Estimated by a model fitted to DFT

Calculations on Ca in place of one Ga atom paired with a Ga vacancy in InGaZnO4 in P2/m (an ordered alloy) with ML-HSE06 (remark: shallow levels aren't counted) yield a 0/-1 charge-state transition energy above the VBM of 1.37 eV.

With ML-predicted HSE06, we obtain for Hf substituting for Ga paired with Li on the Ga site in zinc-blende GaAs in F-43m (remark: shallow levels aren't counted) a 0/-1 level relative to the VBM of 0.03 eV.

With ML-estimated HSE06, we obtain for the As_Si-Ni_C complex in 4H-SiC (remark: shallow levels aren't counted) a +2/+1 level, VBM-referenced of 0.61 eV.

With ML-predicted HSE06, we obtain for Fe substituting for Si and Mg substituting for Hf side by side in HfSiO4 in I41/amd (remark: shallow levels aren't counted) a transition level above valence band (+2/+1) of 0.21 eV.

Calculations on Nb substituting for Si directly beside the As-on-Si substitution in beta-Si3N4 in P63/m with ML-estimated HSE06 (remark: shallow levels aren't counted) yield a position of the -1/-2 level above the VBM of 4.59 eV.

With ML-estimated HSE06, we obtain for a complex of the Ag-on-Ge substitution and a single Hf atom replacing Si at nearest-neighbour separation in zinc-blende SiGe (an ordered alloy) (remark: shallow levels aren't counted) a 0/-1 level, VBM-referenced of 0.41 eV.

With surrogate HSE06, we obtain for a nearest-neighbor pair of a F atom at an interstitial site and As replacing a F atom in CaF2 in Fm-3m (remark: shallow levels aren't counted) a +3/+1 level, VBM-referenced of 2.95 eV.

Calculations on the first-neighbour pair formed by Si on the O sublattice and Be on the Sn sublattice in α-SnO in P4/nmm with ML-estimated HSE06 (remark: shallow levels aren't counted) yield a +3/+2 level relative to the VBM of 0.41 eV.

Calculations on the In_La-Zn_La pair in rhombohedral LaAlO3 with ML-estimated HSE06 (remark: shallow levels aren't counted) yield a E(-1/-3) − E_VBM of 5.06 eV.

With estimated HSE06, we obtain for Sc at a site normally held by Hf with an interstitial N atom as its nearest neighbour in HfO2 in Pca21 (remark: shallow levels aren't counted) a (0/-1) level measured from the valence band maximum of 2.83 eV.

With ML-HSE06, we obtain for substitutional Si on the Sn site and Mg on the Sn sublattice on neighbouring sites in tetragonal rutile SnO2 (remark: shallow levels aren't counted) a ε(0/-1) referenced to the valence band edge of 1.15 eV.

Calculations on a single Fe atom replacing Mo in the first coordination shell of one Zn atom in place of a host Mo atom in 2H-MoS2 in P63/mmc with ML-HSE06 (remark: shallow levels aren't counted) yield a location of ε(0/-1) above the valence band edge of 0.32 eV.